Rough figures, taken from calculations and perturbed at random

Calculations on C at a N site beside C in place of one N atom in cubic BN with approximate HSE06 yield a transition level above valence band (+1/0) of 0.41 eV.
Calculations on titanium replacing a hafnium atom beside magnesium replacing a hafnium atom in polar orthorhombic HfO2 with approximate HSE06 (remark: the host may rearrange around Mg_Hf–Ti_Hf(0)) yield a thermodynamic charge transition level (0/-2) from the valence band of 1.59 eV.
Calculations on a missing Si atom paired with a Li_i interstitial in alpha-quartz SiO2 in P3221 with approximate HSE06 (remark: the host may rearrange around v_Si–Li_i(+1); the host may rearrange around v_Si–Li_i(0)) yield a location of ε(+1/0) above the valence band edge of 1.6 eV.
Calculations on a H_i interstitial in β-Ga2O3 with approximate HSE06 (remark: at or just beyond a band edge in HSE06) yield a (+1/-1) level measured from the valence band maximum of 4.27 eV.
With approximate HSE06, we obtain for Ge vacancy in germanium a transition level above valence band (-1/-2) of -0.21 eV.
Calculations on the Si_Sc-Si_Sc complex in cubic Sc2O3 with approximate HSE06 (remark: some electrons of Si_Sc–Si_Sc(-4) may be the host's own) yield a position of the -2/-4 level above the VBM of 4.73 eV.
Calculations on a nearest-neighbor pair of substitutional Si on the Y sublattice and Al replacing an Y atom in cubic Y2O3 in Ia-3 with approximate HSE06 yield a transition level above valence band (+2/+1) of 0.71 eV.
With approximate HSE06, we obtain for a complex of arsenic substituting for nitrogen and cadmium at a gallium site in wurtzite GaN (remark: As_N–Cd_Ga can rearrange into a lower defect) a ε(+1/0) − E_V of 0.44 eV.
With approximate HSE06, we obtain for La on Al's site next to La on Al's site in α-Al2O3 a transition level above valence band (+1/0) of 1.78 eV.
Calculations on an empty Zn lattice site directly beside the In_Zn substitutional defect in zinc-blende ZnSe with approximate HSE06 (remark: the host may rearrange around In_Zn–v_Zn(+1)) yield a transition level above valence band (+1/0) of -0.01 eV.
With approximate HSE06, we obtain for phosphorus substituting for silicon next to a V_C vacancy in 3C-SiC a transition level above valence band (+1/0) of 2.37 eV.
Calculations on a complex of a missing Zn atom and a H interstitial in sphalerite ZnTe with approximate HSE06 (remark: v_Zn–H_i(-3) is lower with its parts further apart) yield a transition level for -1/-3 relative to the VBM of 2.66 eV.